Machine-learning estimates for known or invented materials (not simulated directly):

ML-r2SCAN meta-GGA run on Ni₄Al₃Si(0001) (P-3m1) finished: r2SCAN Ead(CH₃) = 0.23 eV
ML-r2SCAN meta-GGA run on Pd₁₃Se₂(001) (P-1) finished: r²SCAN adsorption energy of H = -0.59 eV
an ML model of the study of adsorption in HSE06 (starting from r²SCAN's structures) run on La₂ZnPtO₆(10-14) (R-3) finished: HSE06-calculated hydrogen adsorption energy ΔE_H = -1.63 eV
ML-RPBE run on HfZnGe(11-21) (P-62m) finished: RPBE-calculated nitrogen adsorption energy ΔE_N* = -1.51 eV
ML-RPBE run on RbGa₆Ge(0001) (P-3m1) finished: RPBE-calculated oxygen adsorption energy ΔE_O* = -0.12 eV
ML-BEEF-vdW, on RPBE's structures run on Y₂ScAg(001) (P4/mmm) finished: E_ads(S) from BEEF-vdW = -3.88 eV
ML-RPBE run on Pr3Cu4Sn4 (Immm), (011) surface finished: RPBE-calculated chlorine adsorption energy ΔE_Cl* = -1.71 eV
ML-RPBE run on Hf₃Sc₉Ge₈Rh₁₆(11-21) (P-62m) finished: RPBE-calculated nitrogen adsorption energy ΔE_N* = -0.98 eV
ML-RPBE run on NaCu₂O₄(100) (C2/m) finished: DFT-RPBE NH₂ adsorption energy = 0.82 eV
an ML model of the study of adsorption in HSE06+D4 (starting from r²SCAN+rVV10's structures) run on Ag2HgSnS4 (I-4), (100) surface finished: energy of adsorption of CO from the D4-corrected HSE06 hybrid functional = -0.38 eV
ML-r2SCAN meta-GGA run on Sc2Pd4Si9 (I4/m), (123) surface finished: r²SCAN adsorption energy of C = 2.37 eV
ML-RPBE run on Ti10V3Bi3 (P-62m), (0001) surface finished: RPBE-calculated hydrogen adsorption energy ΔE_H* = -1.09 eV
ML-RPBE run on HfSn₂(131) (Fddd) finished: RPBE-calculated hydrogen adsorption energy ΔE_H* = -0.28 eV
an ML model of the study of adsorption in HSE06+D4 (starting from r²SCAN's structures) run on Mo₈Pt₂C₇(001) (P4/mmm) finished: energy of adsorption of CO from the D4-corrected HSE06 hybrid functional = -1.59 eV
an ML model of the study of adsorption in HSE06 (starting from r²SCAN's structures) run on Na₂AlIO₆(110) (Fm-3m) finished: HSE06-calculated hydrogen adsorption energy ΔE_H = -1.41 eV
an ML model of the study of adsorption in HSE06 (starting from r²SCAN's structures) run on Ca₆Hf₉Zr₆In₂₀Mo(021) (Cmmm) finished: HSE06-calculated sulfur adsorption energy ΔE_S = -2.97 eV
an ML model of the study of adsorption in HSE06+D4 (starting from r²SCAN+rVV10's structures) run on Pd₂Pt₅Y₂Bi₄Ge₂(10-14) (R-3m) finished: energy of adsorption of CO from the D4-corrected HSE06 hybrid functional = -1.37 eV
ML-RPBE run on TiSnSe₃(100) (P2₁/m) finished: RPBE-calculated hydrogen adsorption energy ΔE_H* = 0.76 eV
ML-RPBE run on Pd₅As₃(0001) (P3₁21) finished: DFT-RPBE CO adsorption energy = -0.87 eV
an ML model of the study of adsorption in HSE06 (starting from r²SCAN's structures) run on UPd₂Ga(110) (Pnma) finished: HSE06-calculated oxygen adsorption energy ΔE_O = -1.96 eV
an ML model of the study of adsorption in HSE06 (starting from r²SCAN+rVV10's structures) run on Mg₉Sb₂PN₃(211) (P4/mmm) finished: HSE06-calculated oxygen adsorption energy ΔE_O = -0.75 eV
ML-BEEF-vdW, on RPBE's structures run on CoGeMoO₆(001) (P-42₁m) finished: CO adsorption energy (BEEF-vdW) = -0.46 eV
ML-r2SCAN meta-GGA run on yttrium trialuminide(0001) (P6₃/mmc) finished: r²SCAN adsorption energy of O = -2.35 eV
ML-r2SCAN meta-GGA run on Ac₃Co₂(01-12) (R-3c) finished: r²SCAN adsorption energy of S = -3.25 eV